# Machine-learning estimates for possibly hypothetical materials (not simulated directly)

| Formula | Space group | Case | Theory | Remark | Acceptor ionization energy (0/-1) [eV] |
|---|---|---|---|---|---|
| Nd₆Sn₇SeS₁₈ | P1̄, No. 2 | N_S | ML-r²SCAN+rVV10 with HSE06 band edges | further charges may be stable; 4f levels left out | 0.13 |
| Ag₂ZnSiS₄ | Pc, No. 7 | Li_Zn | ML-HSE06 | further charges may be stable | 0.14 |
| ordered Si₁.₅Sn₁.₅As₄ | P4̄3m, No. 215 | Hᵢ | ML-HSE06 | further charges may be stable | 0.64 |
| AgCu2AsS4 | I-42m | interstitial Ag | ML-r²SCAN with HSE06 band edges | further charges may be stable | 1.05 |